Estimated by a model fitted to DFT

crystal & space group & system & functional & binding energy (positive if they attract) (Fermi level at mid-gap) [eV] \\
\hline
monoclinic HfO$_{2}$ & P2$_{1}$/c & complex of a tellurium dopant on an oxygen site and sodium in an interstitial position & surrogate HSE06 & 0.29 \\